Throughout this document, values are a machine-learned model's estimates of what the named functional would produce, not calculations or measurements. Some random noise has been added.

The predicted work of separation after relaxation for the W (110)/ScB2 (10-11) boundary decorated with Cl at 13.1 atoms per nm² (remark: this method has passed no lab check, and failed one on pairs that react), using ML-predicted r²SCAN+rVV10, is 2.20 J/m2.
In the ML-predicted HSE06 description of the Cl-S pair (Cl_O–S_O) in zircon-type HfSiO4, the association energy for neutral defects (positive if bound) is about 0.0 eV.
The ML-predicted HSE06 value of the E_bind for neutral defects (energy cost of separating the pair) for an As_B-Mo_i pair in h-boron nitride (P63/mmc, no. 194) is about 2.2 eV.
This section concerns Pd on Si's site next to Ti on Si's site in diamond cubic Si (Fd-3m), whose binding energy (positive if they attract) (between neutral defects) in ML-predicted HSE06 is 1.3 eV.
For the defect in diamond-cubic Ge (Fd-3m) made by adding one Au atom in an interstitial position to a monovacancy with three P substituted in its first shell, the interstitial trapping energy (energy before capture minus energy after, neutral charge states throughout) at the ML-predicted HSE06 level of theory is 4.2 eV.
ML-predicted HSE06 predicts the E_bind (isolated defects minus complex) for neutral defects for the complex formed by F at an interstitial site and a S-on-P substitution (F_i–S_P) in zinc-blende indium monophosphide (F-43m) to be 1.7 eV.
If ML-predicted HSE06 is used for the In2V cluster in diamond-cubic germanium after capturing one Pd atom in an interstitial position (remark: all defects neutral), the resulting stepwise interstitial binding energy is about 2.5 eV.
The ML-predicted HSE06 data give the E_bind (positive = bound) for neutral defects for Br on O's site next to interstitial Cu in HfO2 (Pca21) as -0.2 eV.
Applied to CuPd (110) bonded to bixbyite-type In2O3 (110) with 4.1e14 atoms/cm² of C in between (remark: this method failed a lab check: a work of adhesion's change between two substrates), ML-predicted r²SCAN+rVV10 gives the work of separation (relaxed, with the impurity staying on whichever surface gives the lower energy) as 2.4 J/m2.
